AgHg2NO5 (space group Pnma, orthorhombic) was studied in ML-r²SCAN+rVV10, where its effective mass of a hole (m*_h) equals 3.0 m_e. Within ML-r²SCAN, Y in dilute solid solution in elemental tin (space group Pm-3n, cubic) is found to have a solution energy relative to the elemental solute of -0.5 eV.